Surrogate-model predictions

When a film of P6₃/mmc Ru(0001) on Pm3̄m HfRu(100) is calculated with estimated r²SCAN+rVV10, the work of separation is 5.2 J/m².
When a film of I4/mmm Sr₄As₂O(001) on Fd3̄m Co₃O₄(100) is calculated with estimated r²SCAN+rVV10, the work of separation is 2.6 J/m².
When a film of Pm3̄m MgPd(111) on Fm3̄m Au(111) is calculated with estimated r²SCAN+rVV10, the work of separation is 2.6 J/m².
We ran estimated r²SCAN+rVV10 on a film of P4/mmm CoPt(001) on Fm3̄m DyH₂(110) and found that its work of separation is 2.8 J/m².
When a film of I4/mmm Mn₂Au(001) on Pn3̄m Ag₂O(100) is calculated with estimated r²SCAN+rVV10 (remark: this method failed a lab check: work of separation), the work of separation is 3.5 J/m².
We ran estimated r²SCAN+rVV10 on Immm Nb3B4(101) on Pnnm RuSb2(010) (remark: this method failed a lab check: work of separation) and found that its work of separation is 2.3 J/m².
When a film of Cmcm ZrSi₂(001) on Fm3̄m NiSi₂(110) is calculated with estimated r²SCAN+rVV10, the work of separation is 2.1 J/m².
When a film of Cmcm MgTi₂O₅(110) on I4/mmm Ca₄As₂O(001) is calculated with estimated r²SCAN+rVV10, the work of separation is 0.9 J/m².